ML-HSE06 + spin-orbit coupling predicts that the InₓGa₁₋ₓAs (x = 0.5625)/In₀.₂₅Al₀.₄₃₇₅Ga₀.₃₁₂₅As heterojunction, pseudomorphic on InP(001) (remark: this method failed a lab check) has a valence band offset Ev(In₀.₅₆₂₅Ga₀.₄₃₇₅As) − Ev(In₀.₂₅Al₀.₄₃₇₅Ga₀.₃₁₂₅As) of 0.16 eV.

ML-HSE06 + spin-orbit coupling predicts that the GaAs/AlₓGa₁₋ₓAs (x = 0.625) heterojunction, pseudomorphic on Al₀.₈₇₅Ga₀.₁₂₅As(001) (remark: this method failed a lab check) has a valence band offset Ev(GaAs) − Ev(Al₀.₆₂₅Ga₀.₃₇₅As) of 0.37 eV.